* hexagonal Ru(0001)/tetragonal AlGaAs$_2$(100) [zincblende (110)] interface, fit 4: ML-r2SCAN+rVV10 with HSE06 band edges (remark: this method failed a lab check) electron barrier 0.6 eV
* amorphous As42Si9Te23Se26: ML-r2SCAN+D3 (remark: a learned potential made the glass) estimated gap without tail states 1.4 eV
* Ru(0001) on top of LiYF$_4$(112): ML-r2SCAN+rVV10 with HSE06 band edges electron barrier 4.2 eV
* Al$_7$BN$_8$ (#8), Be replacing B: ML-r2SCAN with HSE06 band edges (remark: further charges may be stable) transition level above valence band (0/-1) 1.0 eV
* FeCo8Ir2 (C2/m), (20-3) surface: ML-r2SCAN meta-GGA surface energy 2.4 J/m2
* Ta$_2$Te$_5$ bilayer: ML-r2SCAN+rVV10 (remark: this method failed a lab check) work of separation 0.36 J/m²
* CoNiAgGe (#216): ML-r2SCAN meta-GGA plasma frequency 4.7 eV
* Hf(0001) on top of TaSi$_2$(10−11): ML-r2SCAN+rVV10 (remark: this method failed a lab check) work of separation 4.1 J/m²
* β-In$_{0.5}$Al$_{0.5}$GaO$_3$–β-Ga$_{1.5}$Al$_{0.5}$O$_3$ heterointerface on β-Al$_{0.5}$Ga$_{1.5}$O$_3$(001): an ML model of a dielectric-dependent hybrid with spin–orbit coupling (remark: this method failed a lab check) electron barrier from the first layer into the second 0.5 eV
* Ca$_2$LaAg$_3$ (#36): ML-r2SCAN meta-GGA energy of formation -0.3 eV/atom
* PdCu/c-BN(110) Schottky contact: ML-r2SCAN with HSE06 band edges (remark: this method failed a lab check) electron barrier 2.9 eV
* MgZrRu$_4$ (#216): ML-r2SCAN meta-GGA estimated band gap 0.0 eV
* BaAsSnO5 (P21/c): ML-r2SCAN+U energy of formation -2.1 eV/atom
* Sc$_4$Hf$_3$S$_{12}$ (#12): ML-r2SCAN+rVV10 hole mass 0.9 m_e
* CrNi2 (I4/mmm), (001) surface: ML-RPBE adsorption energy of H by RPBE -0.4 eV
* La$_2$Zr$_7$In (#115): ML-r2SCAN meta-GGA estimated band gap 0.0 eV
* Sc$_3$Sn (#223), neutral Sc vacancy, Sc-rich limit: ML-r2SCAN meta-GGA defect formation energy 1.3 eV
* KGaO2 (R-3m), interstitial Ga, in the growth that favours it most: ML-r2SCAN with HSE06 band edges (remark: further charges may be stable) formation energy with Fermi level in mid gap 3.4 eV
* Y2Au on H-terminated diamond(001): ML-r2SCAN with HSE06 band edges (remark: this method failed a lab check) electron barrier 3.5 eV
* Ga3AlP4 (I-42m): ML-HSE06 hybrid DFT electronic permittivity 8
* (101) MgGaRhPb$_3$O$_8$ surface (#2), from the bulk band edges: ML-r2SCAN+U ionization energy 4.5 eV
* C-H glass (17 at.% H, balance C, 2.775 g/cm3): ML-r2SCAN+rVV10 (remark: a learned potential made the glass) Young's modulus 552 GPa
* GdCoAl$_2$ (#63): ML-r2SCAN meta-GGA plasma frequency 3.6 eV
* LaAlO$_3$–NaNbO$_3$ heterointerface on NaNbO$_3$(001): an ML model of a dielectric-dependent hybrid with spin–orbit coupling (remark: this method failed a lab check) electron barrier from the first layer into the second -2.1 eV